Compound	Method	Free energy of segregation to grain boundaries [eV]
V in hcp Co at 400 K	ML-r2SCAN meta-GGA	-0.18
magnesium in molybdenum at 550 K	ML-r2SCAN meta-GGA	-0.53
iron in platinum at 600 K	ML-r2SCAN meta-GGA	0.08
iodine in silver at 650 K	ML-r2SCAN meta-GGA	-0.62
beryllium in tungsten at 900 K	ML-r2SCAN meta-GGA	-1.81
copper in titanium at 750 K	ML-r2SCAN meta-GGA	-0.41
Se in Ag at 800 K	ML-r2SCAN meta-GGA	-0.31
iridium in aluminum at 900 K	ML-r2SCAN meta-GGA	-0.62